BaLa2Al2Pt4 (P4/mmm) by ML-r2SCAN meta-GGA => reflectance dip wavelength 447 nm
CaAgSn3 (Cm) by ML-r2SCAN meta-GGA => reflectance dip wavelength 567 nm
Mn$_2$CuPd$_2$La (P$\bar{3}$m1, #164) by ML-r2SCAN meta-GGA => reflectance dip wavelength 468 nm
In$_6$Ga$_2$Zr (C2/m, #12) by ML-r2SCAN meta-GGA => reflectance dip wavelength 569 nm